formula & symmetry & method & effective mass of holes [mₑ] \\
\hline
K₂O₄PtRu & #38 & ML-DFT (r2SCAN) & 2.42 \\
CsLi2ScBr6 & P3 & ML-r2SCAN+rVV10 & 5.7 \\
F₅Fr₂Ga & #123 & ML-DFT (r2SCAN) & 5.7 \\
O₁₂Rh₂Se₄Sr & #13 & ML-DFT (r2SCAN) & 4.8 \\
FrY2AuS4 & Cmcm & ML-r2SCAN+rVV10 & 0.84 \\
Fr2LiSbCl6 & Fm-3m & ML-r2SCAN+rVV10 & 1.72 \\
Cd₃Cs₂Mn₆Te₁₃Zn₃ & #2 & ML-r2SCAN+rVV10 & 1.78 \\
Br₅NaTl₄ & #2 & ML-r2SCAN+rVV10 & 0.75 \\